These calculated values have been blurred a little, so none is exact

Formula, Space group, Case, Method, Remark, Result
4H-SiC, -, B-on-Si substitution paired with a C monovacancy, approximate HSE06, -, binding energy (positive if they attract) (between neutral defects) 2.9 eV
monoclinic ZrO2, P21/c, Ge on Zr's site next to Sc on Zr's site, approximate HSE06, the host may rearrange around Ge_Zr–Sc_Zr(+1), binding energy (positive if they attract) (Ge_Zr(+1) + Sc_Zr(0) → Ge_Zr–Sc_Zr(+1)) 0.36 eV
monoclinic HfO2, P21/c, Sc on Hf's site next to Ta on Hf's site, approximate HSE06, -, binding energy (positive if they attract) (Fermi level at the conduction band's bottom) -0.18 eV
wurtzite GaN, P6_3mc, C-on-N substitution paired with a C-on-N substitution, approximate HSE06, -, binding energy (positive if they attract) (Fermi level at mid-gap) -0.24 eV
HfSiO4, I41/amd, La on Hf's site next to Y on Hf's site, approximate HSE06, -, binding energy (positive if they attract) (La_Hf(-1) + Y_Hf(-1) → La_Hf–Y_Hf(-2)) -0.23 eV
α-Al2O3, -, N-on-O substitution paired with a Zn-on-Al substitution, approximate HSE06, -, binding energy (positive if they attract) (N_O(0) + Zn_Al(-1) → N_O–Zn_Al(-1)) -0.08 eV
β-Si3N4, -, C-on-N substitution paired with an O-on-N substitution, approximate HSE06, C_N–O_N(-1) has rearranged away from the named sites; the host may rearrange around C_N–O_N(-1); the host may rearrange around O_N(0), binding energy (positive if they attract) (C_N(-1) + O_N(0) → C_N–O_N(-1)) 0.56 eV
diamond cubic Si, -, B substitutional paired with an In substitutional, approximate HSE06, -, transition level above valence band (0/-1) -0.01 eV